Estimated by a model fitted to DFT

| Compound | Method | Remark | Work per unit area to separate the interface into two free surfaces [J m⁻²] |
|---|---|---|---|
| Pm-3n Nb3Pt(100) on F-43m SiC(110) | ML-r2SCAN+rVV10 | this method failed a lab check: work of separation | 4 |
| MAX-phase Ti$_{2}$AlN (0001)/cubic LaZn (111) | ML-r2SCAN+rVV10 | - | 3 |
| delafossite PtCoO$_{2}$ (01$\bar{1}$2)/monoclinic LuTaO$_{4}$ (010) | ML-r2SCAN+rVV10 | this method failed a lab check: work of separation | 0.8 |
| fcc Pd (111)/monoclinic Nb$_{6}$C$_{5}$ (021) | ML-r2SCAN+rVV10 | - | 3.7 |
| Pm-3m LaB6(111) on R-3m RbErO2(0001) | ML-r2SCAN+rVV10 | this method failed a lab check: work of separation | 0.3 |
| hexagonal Cd (10$\bar{1}$0)/tetragonal Y$_{2}$BiO$_{2}$ (103) | ML-r2SCAN+rVV10 | - | 0.8 |
| oP$_{10}$-CrB$_{4}$ (001)/NaTl-type LiGa (110) | ML-r2SCAN+rVV10 | - | 2.3 |
| Pm-3m YB6(111) on F-43m BAs(100) | ML-r2SCAN+rVV10 | this method failed a lab check: work of separation | 1.7 |